| crystal | symmetry | case | method | remark | result |
|---|---|---|---|---|---|
| HfSrN₂ | P4/nmm | Y_Sr center | an ML model of the study of a defect (r2SCAN, against HSE06's band edges) | further charges may be stable | defect formation energy (DFE) with EF at the center of the band gap, under defect-favoring growth conditions -0.15 eV |
| Y9Zn3Ge2P | P-1 | - | ML-r2SCAN meta-GGA | - | G 35.7 GPa |
| K2TaAsO6 | Fm-3m | (111) surface, from the bulk band edges | ML-HSE06 hybrid DFT | - | valence band maximum below the vacuum level 5.91 eV |
| FrLiMg7Ni7F30 | Ama2 | - | ML-r2SCAN meta-GGA | - | hole effective mass mp* 29.5 m0 |
| a-Ge₃₆Se₅₂Te₁₂ | - | - | ML-r2SCAN+rVV10 | a learned potential made the glass | density ρ 4.52 g/cc |
| Li₂Ac₃ | R3̄c | - | ML-r2SCAN meta-GGA | - | incompressibility 18.2 GPa |
| BiSn₃In₃Sb₄ | Pm | In diffusion via vacancies, path: the easiest | ML-r2SCAN+rVV10 on a learned potential's paths | - | activation energy for migration 1.04 eV |
| 1L-ZrS₃/ZrTe₂ | - | - | ML-r2SCAN+rVV10 with HSE06 band edges | this method failed a lab check | ΦBn 0.36 eV |